Calculated results with some random noise added

monoclinic ordered Hf₀.₅Zr₀.₅O₂ (Pc, No. 7), La_Zr-Ta_Hf complex, ordered alloy | approximate HSE (remark: some electrons of La_Zr–Ta_Hf(-4) may be the host's own; some electrons of Ta_Hf(-3) may be the host's own) | complex binding energy for La_Zr (q = -1) + Ta_Hf (q = -3) -> (La_Zr-Ta_Hf) (q = -4) (energy released on pairing): 0.19 eV
gallium nitride (GaN), C_Ga-Fᵢ complex | approximate HSE (remark: C_Ga–F_i can rearrange into a lower defect; F_i can rearrange into a lower defect) | complex binding energy for neutral pair from neutral constituents (energy released on pairing): 4.04 eV
monoclinic indium gallium zinc oxide (InGaZnO₄) (P2/m, No. 10), W_In-Hᵢ complex, ordered alloy | approximate HSE (remark: W_In–H_i(+4) may not be converged; W_In(+3) may not be converged) | complex binding energy for EF at midgap (energy released on pairing): -0.58 eV
zircon-type HfSiO₄, B_Si-Si_Hf complex | approximate HSE | complex binding energy for neutral pair from neutral constituents (energy released on pairing): 1.19 eV
magnesium oxide (MgO), v_O-Hᵢ complex | approximate HSE (remark: the atom fills the vacancy) | complex binding energy for EF at the CBM (energy released on pairing): 0.8 eV
ferroelectric orthorhombic HfO₂, Oᵢ-Oᵢ complex | approximate HSE | complex binding energy for Oᵢ (q = 0) + Oᵢ (q = 0) -> (Oᵢ-Oᵢ) (q = 0) (energy released on pairing): -0.14 eV
2H-MoS₂, Nb_Mo-P_S complex | approximate HSE | complex binding energy for neutral pair from neutral constituents (energy released on pairing): 0.04 eV
α-Al₂O₃ (R3̄c, No. 167), Ge_Al-Mg_Al complex | approximate HSE (remark: some electrons of Ge_Al–Mg_Al(-3) may be the host's own) | complex binding energy for Ge_Al (q = -2) + Mg_Al (q = -1) -> (Ge_Al-Mg_Al) (q = -3) (energy released on pairing): -0.96 eV
4H-SiC (P6₃mc, No. 186), Si_C-v_C complex | approximate HSE (remark: Si_C–v_C(-2) can rearrange into a lower defect; Si_C–v_C can rearrange into a lower defect) | complex binding energy for Si_C (q = 0) + v_C (q = -2) -> (Si_C-v_C) (q = -2) (energy released on pairing): 1.44 eV
bixbyite In₂O₃ (Ia3̄, No. 206), Ga_In-Fᵢ complex | approximate HSE (remark: Ga_In–F_i(+2) can rearrange into a lower defect; Ga_In–F_i can rearrange into a lower defect; F_i(+1) can rearrange into a lower defect; F_i can rearrange into a lower defect) | complex binding energy for Ga_In (q = +1) + Fᵢ (q = +1) -> (Ga_In-Fᵢ) (q = +2) (energy released on pairing): 0.26 eV
β-Si₃N₄, Ge_Si-Si_N complex | approximate HSE (remark: Ge_Si–Si_N(+1) can rearrange into a lower defect; the host may rearrange around Ge_Si–Si_N(+1); Ge_Si–Si_N can rearrange into a lower defect) | complex binding energy for Ge_Si (q = 0) + Si_N (q = +1) -> (Ge_Si-Si_N) (q = +1) (energy released on pairing): 0.65 eV
zinc oxide (ZnO), Al_Zn-F_O complex | approximate HSE | complex binding energy for EF at the CBM (energy released on pairing): -0.71 eV
β-Ga2O3 (C2/m), Zr on Ga's site next to interstitial O | approximate HSE | complex binding energy for Zr_Ga (q = +1) + Oᵢ (q = 0) -> (Zr_Ga-Oᵢ) (q = +1) (energy released on pairing): 0.24 eV
Si, Al_Si-Cᵢ complex | approximate HSE (remark: Al_Si–C_i(+1) can rearrange into a lower defect; Al_Si–C_i can rearrange into a lower defect) | complex binding energy for Al_Si (q = -1) + Cᵢ (q = +1) + h⁺ -> (Al_Si-Cᵢ) (q = +1) (energy released on pairing): 1.23 eV
wurtzite BeO, Li_Be-Hᵢ complex | approximate HSE | complex binding energy for Li_Be (q = -1) + Hᵢ (q = -1) -> (Li_Be-Hᵢ) (q = -2) (energy released on pairing): -0.35 eV
cubic Sc₂O₃ (Ia3̄, No. 206), N_O-v_O complex | approximate HSE | complex binding energy for EF at midgap (energy released on pairing): 0.51 eV